Machine-learning estimates, not calculations

Task: estimate the surrogate HSE result for an Al–In defect pair (Al_Ge–In_Ge) in diamond-cubic Ge (Fd-3m, no. 227).
Answer: pair binding energy (Al_Ge^{-1} + In_Ge^{-1} + 2 h⁺ → (Al_Ge–In_Ge)^{0}, isolated defects minus complex) -0.12 eV

Task: estimate the estimated HSE result for a K–P defect pair (K_Ga–P_N) in hexagonal GaN.
Answer: pair binding energy (K_Ga^{-1} + P_N^{0} → (K_Ga–P_N)^{-1}, isolated defects minus complex) 0.36 eV

Task: estimate the surrogate HSE result for a Mg–Pd defect pair (Mg_Si–Pd_Si) in 4H-SiC.
Answer: pair binding energy (Mg_Si^{-2} + Pd_Si^{-1} → (Mg_Si–Pd_Si)^{-3}, isolated defects minus complex) -0.71 eV

Task: estimate the estimated HSE result for Cd on Hf's site next to interstitial Fe in monoclinic HfO2 (P21/c).
Answer: pair binding energy (Cd_Hf^{-2} + Fe_i^{0} → (Cd_Hf–Fe_i)^{-2}, isolated defects minus complex) 0.41 eV

Task: estimate the estimated HSE result for a Ga–Zn defect pair (Ga_O–Zn_Al) in alpha-Al2O3 (R-3c, no. 167).
Answer: pair binding energy (EF at the VBM, isolated defects minus complex) 1.54 eV

Q: What does ML-predicted HSE give for a Ga–Cu defect pair (Ga_O–Cu_i) in ZrSiO4 (I41/amd, no. 141)?
A: The pair binding energy (neutral defects, isolated defects minus complex) is 3.59 eV.

Q: What does ML-HSE give for a Sc–Y defect pair (Sc_Hf–Y_Zr) in ordered Hf0.5Zr0.5O2 (Pc, no. 7) (long-range-ordered alloy)?
A: The pair binding energy (neutral defects, isolated defects minus complex) is 0.87 eV.

Task: estimate the ML-estimated HSE result for a Ca–K defect pair (Ca_Sn–K_Sn) in tetragonal rutile SnO2 (remark: shallow levels aren't counted).
Answer: trap level Et − Ev (+1/0) 0.64 eV

Q: What does ML-estimated HSE give for C migration by the interstitial mechanism in La2O3 (P-3m1) (hexagonal, charge 0)?
A: The migration barrier is 1.73 eV.

Task: estimate the ML-HSE result for a Mn–Zr defect pair (Mn_Al–Zr_Al) in B3 AlAs.
Answer: pair binding energy (Mn_Al^{-1} + Zr_Al^{0} → (Mn_Al–Zr_Al)^{-1}, isolated defects minus complex) 0.33 eV

Q: What does surrogate HSE give for a F–vacancy defect pair (F_As–V_As) in cubic GaAs?
A: The pair binding energy (F_As^{0} + V_As^{+1} → (F_As–V_As)^{+1}, isolated defects minus complex) is 1.25 eV.

Q: What does surrogate HSE give for a Fe–Cl defect pair (Fe_Al–Cl_i) in wurtzite AlN (P63mc, no. 186)?
A: The pair binding energy (Fe_Al^{0} + Cl_i^{0} → (Fe_Al–Cl_i)^{0}, isolated defects minus complex) is 1.24 eV.

Task: estimate the ML-estimated HSE result for an I–Ge defect pair (I_Si–Ge_i) in zincblende Si0.5Ge0.5 (F-43m, no. 216) (long-range-ordered alloy).
Answer: pair binding energy (neutral defects, isolated defects minus complex) 0.76 eV

Task: estimate the estimated HSE result for a Mg–F defect pair (Mg_C–F_i) in diamond (C).
Answer: pair binding energy (Mg_C^{-2} + F_i^{-1} → (Mg_C–F_i)^{-3}, isolated defects minus complex) -1.09 eV

Task: estimate the ML-estimated HSE result for a B–Ge defect pair (B_Y–Ge_Y) in cubic Y2O3.
Answer: pair binding energy (B_Y^{+2} + Ge_Y^{+1} → (B_Y–Ge_Y)^{+3}, isolated defects minus complex) 0.69 eV

Q: What does surrogate HSE give for a Ba–Cr defect pair (Ba_Si–Cr_i) in sinoite (Si2N2O)?
A: The pair binding energy (neutral defects, isolated defects minus complex) is 4.22 eV.

Task: estimate the ML-predicted HSE result for a Ni–Sn defect pair (Ni_Ti–Sn_Ti) in tetragonal SrTiO3 (I4/mcm, no. 140) (remark: shallow levels aren't counted).
Answer: trap level Et − Ev (-1/-2) 1.1 eV

Task: estimate the ML-predicted HSE result for a Li–Zn defect pair (Li_Si–Zn_Si) in β-Si3N4.
Answer: pair binding energy (Li_Si^{-1} + Zn_Si^{-1} → (Li_Si–Zn_Si)^{-2}, isolated defects minus complex) 0.33 eV

Q: What does ML-predicted r²SCAN give for Sn migration by the vacancy mechanism in TiN (Fm-3m) (rock-salt, on N's site, paired with a vacancy of N)?
A: The migration barrier is 4.18 eV.

Q: What does ML-estimated HSE give for a N–Sn defect pair (N_As–Sn_In) in CuAu-type In0.5Ga0.5As (long-range-ordered alloy)?
A: The pair binding energy (neutral defects, isolated defects minus complex) is -0.1 eV.

Q: What does estimated HSE give for a Sb–Be defect pair (Sb_Zn–Be_i) in zincblende ZnS (F-43m, no. 216) (remark: shallow levels aren't counted)?
A: The trap level Et − Ev (+1/-1) is 2.83 eV.

Q: What does ML-predicted HSE give for a Ga–vacancy defect pair (Ga_N–V_N) in c-BN?
A: The pair binding energy (Ga_N^{0} + V_N^{+1} → (Ga_N–V_N)^{+1}, isolated defects minus complex) is 1.76 eV.

Task: estimate the ML-HSE result for Al on Si's site next to interstitial Si in α-quartz SiO2 (P3221) (remark: shallow levels aren't counted).
Answer: trap level Et − Ev (+2/+1) 0.17 eV

Task: estimate the surrogate HSE result for an O–Zn defect pair (O_Ga–Zn_Ga) in monoclinic Ga2O3.
Answer: pair binding energy (O_Ga^{-1} + Zn_Ga^{-1} → (O_Ga–Zn_Ga)^{-2}, isolated defects minus complex) 0.06 eV